Sr8Cr8IrRh7O48 (P1, triclinic); ML-r²SCAN+U; average electron effective mass: 25.1 mₑ
TlMnPdCl6 (P1, triclinic); ML-r²SCAN+U+rVV10; average electron effective mass: 3.0 mₑ
Cs4TiO4 (Pmmm, orthorhombic); ML-DFT-r2SCAN; average electron effective mass: 0.59 mₑ
BeZnP4 (P2_12_12_1, orthorhombic); ML-DFT-r2SCAN; average electron effective mass: 0.67 mₑ
Ru3SeBr4Cl3 (P3, trigonal); ML-r²SCAN+U+rVV10; average electron effective mass: 6.8 mₑ
ZrV(AsO4)3 (R3c, rhombohedral); ML-DFT-r2SCAN; average electron effective mass: 6.6 mₑ
MgMn4Si8O22 (P1); ML-r²SCAN+U; average electron effective mass: 12.7 mₑ
KAg2Te6S6O12F6 (P-1, triclinic); ML-DFT-r2SCAN; average electron effective mass: 9.6 mₑ